Estimates for ideal, clean interfaces

{"compound": "BaSnO3(110) covered by WN(10-12)", "method": "ML-estimated r²SCAN+rVV10", "remark": "this method failed a lab check: work of separation", "work of separation [J/m²]": 3.47}
{"compound": "CuAlTe2(103) covered by Mg(10-10)", "method": "ML-estimated r²SCAN+rVV10", "remark": "this method failed a lab check: work of separation", "work of separation [J/m²]": 0.96}
{"compound": "cubic ZnS(110) covered by TbMg(110)", "method": "ML-estimated r²SCAN+rVV10", "remark": "this method failed a lab check: work of separation", "work of separation [J/m²]": 1.93}
{"compound": "GdTaO4(001) covered by LiPd(0001)", "method": "ML-estimated r²SCAN+rVV10", "remark": "this method failed a lab check: work of separation", "work of separation [J/m²]": 1.91}
{"compound": "LiF(100) covered by Cs2TeBr6(100)", "method": "ML-estimated r²SCAN+rVV10", "work of separation [J/m²]": 0.13}
{"compound": "Pm-3m TbZn(100) on P4132 Mo3Al2C(100)", "method": "ML-estimated r²SCAN+rVV10", "work of separation [J/m²]": 3.95}
{"compound": "Fd-3m YRh2(110) on F-43m CdTe(110)", "method": "ML-estimated r²SCAN+rVV10", "remark": "this method failed a lab check: work of separation", "work of separation [J/m²]": 1.8}
{"compound": "InGaAs2(100) [zincblende (110)] covered by BaBiO3(10-1)", "method": "ML-estimated r²SCAN+rVV10", "work of separation [J/m²]": 1.7}
{"compound": "Na2PtO2(010) covered by KHgF3(100)", "method": "ML-estimated r²SCAN+rVV10", "work of separation [J/m²]": 1.94}
{"compound": "NiAl(110) in contact with ZrO2(001) (baddeleyite type)", "method": "ML-estimated r²SCAN+rVV10", "remark": "this method failed a lab check: a work of adhesion's change between two substrates", "work of separation [J/m²]": 1.26}
{"compound": "Nb5Ge3(211) covered by Pd20Te7(11-20)", "method": "ML-estimated r²SCAN+rVV10", "work of separation [J/m²]": 3.43}
{"compound": "Hf(0001) in contact with lithium niobate-type LiTaO3(11−20)", "method": "ML-estimated r²SCAN+rVV10", "remark": "this method failed a lab check: a work of adhesion's change between two substrates", "work of separation [J/m²]": 2.67}
{"compound": "P42/mnm Ti2N(111) on Cmmm Ta5B6(010)", "method": "ML-estimated r²SCAN+rVV10", "work of separation [J/m²]": 5.26}
{"compound": "Pd(001) in contact with TaN(11−20) (ε-TaN type)", "method": "ML-estimated r²SCAN+rVV10", "remark": "this method has passed no lab check, and failed one on pairs that react", "work of separation [J/m²]": 2.45}
{"compound": "Y2Si2O7(110) covered by Co2FeSi(110)", "method": "ML-estimated r²SCAN+rVV10", "remark": "this method failed a lab check: work of separation", "work of separation [J/m²]": 1.18}
{"compound": "AlF3(01-12) covered by ScNbO4(110)", "method": "ML-estimated r²SCAN+rVV10", "work of separation [J/m²]": 1.05}
{"compound": "Ama2 Sr2SnS4(010) on Fddd Sc2Te3(001)", "method": "ML-estimated r²SCAN+rVV10", "work of separation [J/m²]": 0.74}
{"compound": "Pm-3m BaNbO3(111) on Immm V3B4(001)", "method": "ML-estimated r²SCAN+rVV10", "work of separation [J/m²]": 2.52}
{"compound": "tetragonal BaTiO3(110) covered by LaGaO3(001)", "method": "ML-estimated r²SCAN+rVV10", "work of separation [J/m²]": 2.93}
{"compound": "MgCl2(0001) covered by Tl(0001)", "method": "ML-estimated r²SCAN+rVV10", "remark": "this method failed a lab check: work of separation", "work of separation [J/m²]": 0.24}
{"compound": "CdSnAs2(100) covered by Ag2F(01-11)", "method": "ML-estimated r²SCAN+rVV10", "remark": "this method failed a lab check: work of separation", "work of separation [J/m²]": 0.91}
{"compound": "P-3m1 SrMg2Sb2(10-11) on P-421m AgYTe2(101)", "method": "ML-estimated r²SCAN+rVV10", "work of separation [J/m²]": 0.5}
{"compound": "Fd-3m NdPt2(110) on Ia-3 Gd2O3(110)", "method": "ML-estimated r²SCAN+rVV10", "remark": "this method failed a lab check: work of separation", "work of separation [J/m²]": 1.95}
{"compound": "Mg3Sb2(0001) covered by SrRuO3(010)", "method": "ML-estimated r²SCAN+rVV10", "remark": "this method failed a lab check: work of separation", "work of separation [J/m²]": 2.55}